Surrogate-model predictions

Formula	Space group	System	Theory	Remark	Result
α-Al2O3	-	nearest-neighbor pair of W replacing an Al atom and Re replacing an Al atom	ML-estimated HSE06	shallow levels aren't counted	+4/+3 ionization level above the VBM 1.94 eV
beta-Si3N4	-	nearest-neighbor pair of indium on the silicon site and a Ca_Si substitution	estimated HSE06	-	energy gain upon Ca_Si(0) + In_Si(0) → Ca_Si–In_Si(0) 0.81 eV
CdTe	-	Si_Cd–V_Cd complex with charge -2, zinc-blende	ML-HSE06	-	migration barrier 1.73 eV
HfZrO4	Pc	first-neighbour pair formed by In at a site normally held by Hf and the K_Hf substitutional defect, an ordered alloy	estimated HSE06	-	energy lowering upon pairing, In_Hf(-1) + K_Hf(+1) → In_Hf–K_Hf(0) 0.65 eV
bixbyite Y2O3	-	nearest-neighbour configuration of Cd at a site normally held by Y and P on the O sublattice	ML-estimated HSE06	shallow levels aren't counted	+4/+2 charge-state transition energy above the VBM 2.13 eV
monoclinic HfO2	-	Sn at a site normally held by Hf adjacent to the Li_Hf substitutional defect	ML-HSE06	-	neutral complex dissociation energy 0.25 eV
bixbyite Sc2O3	-	Sb_Sc-Li_i pair	ML-estimated HSE06	-	binding energy (positive if they attract) (Sb_Sc(+2) + Li_i(+1) → Sb_Sc–Li_i(+3)) -0.36 eV
β-Ga2O3	-	As in interstitial configuration carrying total charge -1	ML-predicted r2SCAN	-	diffusion barrier 0.51 eV
orthorhombic Si2N2O	-	1NN complex of a vacant Si site with Nb at a site normally held by Si	ML-predicted HSE06	shallow levels aren't counted	E_C − ε(-1/-2) 3.1 eV
wurtzite AlN	-	nearest-neighbour pair of the Co interstitial and the Ni_i defect	surrogate HSE06	shallow levels aren't counted	transition level for +1/0 relative to the VBM 4.46 eV
cubic BN	-	Mn replacing a B atom beside Al replacing a B atom	estimated HSE06	-	binding energy, neutral complex from neutral partners 0.14 eV
silicon	-	Te occupying one Si site as a nearest neighbour of an extra Na atom between lattice sites	estimated HSE06	-	binding energy of the +3 complex -0.74 eV
YOF	R-3m	La in interstitial configuration [+3], rhombohedral	ML-predicted r2SCAN	-	kinetic barrier to long-range diffusion 2.47 eV
diamond	-	complex of oxygen in place of one carbon atom and a sodium interstitial	ML-predicted HSE06	-	binding energy when E_F lies at mid-gap 1.84 eV
α-quartz SiO2	-	nearest-neighbor pair of substitutional gallium on the oxygen sublattice and carbon on the oxygen site	ML-predicted HSE06	shallow levels aren't counted	transition level above valence band (-1/-2) 6.93 eV
wurtzite GaN	-	complex of Mn at a site normally held by Ga and the Re_Ga substitutional defect at nearest-neighbour separation	estimated HSE06	shallow levels aren't counted	transition level above valence band (+1/0) 1.9 eV